| compound | functional | work per unit area to rigidly separate the interface [J m-2] |
|---|---|---|
| 1L germanium selenide/zirconium silicon sulfide interface | ML-r²SCAN+rVV10 | 0.36 |
| 1L lead iodide/molybdenum(110) interface | ML-r²SCAN+rVV10 | 2.13 |